formula  space group  functional  remark  result
lanthanum scandium oxide  Imma, #74  ML-r²SCAN  -  bulk modulus 168 GPa
Sn₀.₇₅Zn₀.₁₄Ga₀.₁₁O₁.₈₁ glass  -  ML-r2SCAN+rVV10  a learned potential made the glass  density 6.39 g/cm³
C₈H₂₄Cl₂N₄  P2₁/c, #14  ML-r2SCAN+rVV10  -  electron effective mass 1.33 electron masses
Ti₃₇Zn₁₁Hg₂O₇  I4/mmm, #139  ML-r²SCAN  -  estimated band gap 0.00 eV